Machine-learning estimates for materials that may not exist

Calculations on C8H9CoNO6 [P-1, No. 2] with ML-evGW0 yield a predicted Eg of 3.8 eV.
Calculations on Ca4Y2GeS5 [P4/n, No. 85] with ML-HSE06 yield a predicted Eg of 0.4 eV.
With ML-HSE06, we obtain for K3OsTa2O9 [P-3m1, No. 164] a predicted Eg of 1.8 eV.
With ML-HSE06, we obtain for HfOs2 [P6_222, No. 180] a predicted Eg of 0.0 eV.
Calculations on Cs6Mo2O9 [Fm-3m] with ML-HSE06 yield a predicted Eg of 3.3 eV.
With ML-HSE06, we obtain for Na2CdSi2S6 [Cc, No. 9] a predicted Eg of 4.0 eV.
With ML-HSE06, we obtain for Li2CuVSe2S2 [Pmm2, No. 25] a predicted Eg of 1.9 eV.
With ML-HSE06, we obtain for Sr3V11Fe6Ni7O39 [P1, No. 1] a predicted Eg of 1.7 eV.